| crystal | method | remark | tensile modulus [GPa] |
|---|---|---|---|
| 67.8SnO2·17La2O3·15.2BaO glass | ML-r²SCAN+rVV10 | a learned potential made the glass | 89 |
| Si0.86Mg0.14O0.606N0.836 glass | ML-r²SCAN+rVV10 | a learned potential made the glass | 173 |
| amorphous Si92Zr8 oxynitride with 20% N | ML-r²SCAN+rVV10 | a learned potential made the glass | 97 |
| Ti33As26Te41 glass | ML-r²SCAN+rVV10 | a learned potential made the glass | 39.1 |